Surrogate-model predictions

ML-r2SCAN gives diffusion of interstitial Pt in zinc telluride (ZnTe) (F-43m) (zinc-blende, charge state 0) a migration barrier of 0.58 eV.
estimated HSE06 predicts that a defect pair of Al on the Ga site and Sc on the Ga site in indium gallium zinc oxide (InGaZnO4) (P2/m) (ordered alloy) has an association energy (neutral pair from neutral constituents, positive means attraction) of 0.04 eV.
ML-HSE06 gives a defect pair of Cd on the La site and an interstitial H atom in hexagonal lanthanum sesquioxide an association energy ((Cd(La)–H(i))^+1 from Cd(La)^0 + H(i)^+1, positive means attraction) of 0.52 eV.
ML-estimated HSE06 predicts that a defect pair of antisite As on the Ga sublattice and an interstitial Mn atom in cubic gallium monoarsenide has an association energy ((As(Ga)–Mn(i))^+2 from As(Ga)^+1 + Mn(i)^+1, positive means attraction) of 0.36 eV.